Machine-learning estimates, not calculations

ML-predicted r2SCAN+rVV10 run on Cu6Sn5(100) [C2/c]/Rb2TeCl6(110) [Fm-3m] interface (remark: this method failed a lab check: work of separation) finished: separation work = 0.39 J/m²
ML-predicted r2SCAN+rVV10 run on CoAl(110) [Pm-3m]/Sb2TeSe2(0001) [R3m] interface (remark: this method failed a lab check: work of separation) finished: separation work = 1.2 J/m²